Machine-learning estimates, not calculations

* o-hafnium oxide (space group #29), Zr_Hf-H_i pair: ML-predicted DFT-HSE06 binding energy (positive if they attract) (Zr_Hf(0) + H_i(-1) → Zr_Hf–H_i(-1)) 0.11 eV
* 3C-silicon carbide, interstitial vanadium diffusion, charge state 0: ML-estimated DFT-HSE06 migration barrier 2.28 eV
* wurtzite gallium nitride (space group #186), As_Ga-V_N pair: estimated DFT-HSE06 binding energy (positive if they attract) (As_Ga(+1) + v_N(+1) → As_Ga–v_N(+2)) 0.69 eV
* monoclinic zirconia, Be_Zr-Ge_Zr pair: ML-DFT-HSE06 (remark: shallow levels aren't counted) transition level above valence band (0/-2) 1.58 eV
* β-Ga2O3 (space group C2/m), Be on Ga's site next to P on Ga's site: ML-estimated DFT-HSE06 binding energy (positive if they attract) (Be_Ga(-1) + P_Ga(+2) → Be_Ga–P_Ga(+1)) 0.95 eV
* silicon-I, Pd_Si-S_Si pair: ML-predicted DFT-HSE06 binding energy (positive if they attract) (Pd_Si(-1) + S_Si(+1) → Pd_Si–S_Si(0)) 1.72 eV
* WC-type tantalum nitride, diffusion of the Re_N-V_N complex: surrogate DFT-r2SCAN migration barrier 4.89 eV
* zinc-blende Si0.5Ge0.5, As_Si-Na_Si pair, an ordered alloy: surrogate DFT-HSE06 (remark: shallow levels aren't counted) transition level above valence band (+1/0) 0.04 eV
* c-indium oxide, Ge_In-Li_In pair: ML-predicted DFT-HSE06 binding energy (positive if they attract) (Fermi level at the conduction band's bottom) 0.93 eV
* monoclinic IGZO (InGaZnO4) (space group #10), Mg_In-Mn_i pair, an ordered alloy: ML-DFT-HSE06 binding energy (positive if they attract) (Mg_In(-1) + Mn_i(+3) → Mg_In–Mn_i(+2)) 1.83 eV
* wurtzite AlN (space group P63mc), Cl on N's site next to Ga on Al's site: ML-estimated DFT-HSE06 binding energy (positive if they attract) (Fermi level at mid-gap) 0.13 eV
* theta-alumina, V_Al-Be_i pair: estimated DFT-HSE06 binding energy (positive if they attract) (Fermi level at the valence band's top) 0.78 eV
* beta-silicon nitride, B_Si-Ca_Si pair: ML-predicted DFT-HSE06 binding energy (positive if they attract) (B_Si(-1) + Ca_Si(-1) → B_Si–Ca_Si(-2)) 0.4 eV
* C-type scandium oxide, Re_Sc-Zn_Sc pair: surrogate DFT-HSE06 binding energy (positive if they attract) (Re_Sc(+2) + Zn_Sc(-1) → Re_Sc–Zn_Sc(+1)) 0.84 eV